Estimated by a model fitted to DFT

* P6422 TaSi2(10-10) on P-3m1 PtSe2(0001): ML-estimated r2SCAN+rVV10 work per unit area to separate the interface into two free surfaces 1.3 J m⁻²
* body-centered cubic V (110) on an orthorhombic perovskite GdGaO$_3$ (100) substrate: ML-estimated r2SCAN+rVV10 (remark: this method failed a lab check: work of separation) work per unit area to separate the interface into two free surfaces 3.14 J m⁻²
* lithium niobate-structured LiNbO$_3$ (11$\bar{2}$0)/CuAu (101) interface: ML-estimated r2SCAN+rVV10 (remark: this method failed a lab check: a work of adhesion's change between two substrates) reversible work per unit area to separate the interface into two free surfaces 1.05 J m⁻²
* Pbca ZnSb(001) on Cmc21 K2S3(110): ML-estimated r2SCAN+rVV10 work per unit area to separate the interface into two free surfaces 0.44 J m⁻²
* P-3m1 Sc2C(01-11) on Pnma HfSi(210): ML-estimated r2SCAN+rVV10 work per unit area to separate the interface into two free surfaces 2.18 J m⁻²
* Fm-3m CaO(100) on Fm-3m KBr(100): ML-estimated r2SCAN+rVV10 work per unit area to separate the interface into two free surfaces 0.32 J m⁻²
* orthorhombic Ru$_5$Si$_3$ (100) on a trigonal AgScSe$_2$ (10$\bar{1}$0) substrate: ML-estimated r2SCAN+rVV10 (remark: this method failed a lab check: work of separation) work per unit area to separate the interface into two free surfaces 2.35 J m⁻²
* cubic NbO (100) on a CsCl-type TiTc (110) substrate: ML-estimated r2SCAN+rVV10 work per unit area to separate the interface into two free surfaces 4.22 J m⁻²
* Y(0001) on Ni2Si(210) (Co2Si structure): ML-estimated r2SCAN+rVV10 (remark: this method has passed no lab check, and failed one on pairs that react) reversible work per unit area to separate the interface into two free surfaces 3.53 J m⁻²
* cubic Pd$_{16}$S$_7$ (110) on a B1 TbTe (100) substrate: ML-estimated r2SCAN+rVV10 work per unit area to separate the interface into two free surfaces 2.12 J m⁻²
* I4/mmm NbGa3(001) on Cmcm TaB(111): ML-estimated r2SCAN+rVV10 work per unit area to separate the interface into two free surfaces 3.64 J m⁻²
* Mg(0001) on CaO(110) (rock salt structure): ML-estimated r2SCAN+rVV10 (remark: this method failed a lab check: a work of adhesion's change between two substrates) reversible work per unit area to separate the interface into two free surfaces 1.32 J m⁻²
* Fd-3m Ti2C(100) on I213 Hg3S2Cl2(100): ML-estimated r2SCAN+rVV10 (remark: this method failed a lab check: work of separation) work per unit area to separate the interface into two free surfaces 3.34 J m⁻²
* rhombohedral Ni$_3$Se$_2$ (10$\bar{1}$1) on a cubic TiC (100) substrate: ML-estimated r2SCAN+rVV10 work per unit area to separate the interface into two free surfaces 1.62 J m⁻²
* P42/mnm SnO2(110) on Pnma GaO2H(100): ML-estimated r2SCAN+rVV10 work per unit area to separate the interface into two free surfaces 1.19 J m⁻²
* tetragonal Ni$_3$P (110) on a pyrite-type PtAs$_2$ (110) substrate: ML-estimated r2SCAN+rVV10 (remark: this method failed a lab check: work of separation) work per unit area to separate the interface into two free surfaces 2.21 J m⁻²